# Machine-learning estimates

AuGa5Te8 (P-42m) by ML-r2SCAN+rVV10 => hole effective mass m_p* 0.60 m₀
Hf3Ti4In5Cu8Ru15 (#10) by ML-r2SCAN => Drude plasma frequency 2.85 eV
(HfO2)0.476(P2O5)0.22(SiO2)0.305 glass by ML-r2SCAN (remark: a learned potential made the glass) => static relative permittivity ε_r 7.40
Lu2GeSeSCl6 (#115) by ML-r2SCAN => E_f -1.88 eV/atom
amorphous Si80W20 oxide by ML-r2SCAN (remark: a learned potential made the glass) => static relative permittivity ε_r 4.76
KRbSrTe2 (#187) by ML-HSE06 with spin-orbit coupling where it matters, averaged at 300 K, over all directions => ⟨m_h*⟩ (HSE06) 1.02 m₀
Ag8PdRuAu10 (#123) by ML-r2SCAN => Drude plasma frequency 5.46 eV
Mg2TiIn3Ag3S10 (#15), migration of the Ag vacancy, ion charge: 1, path: the easiest by ML-r2SCAN on a learned potential's paths => diffusion barrier 0.53 eV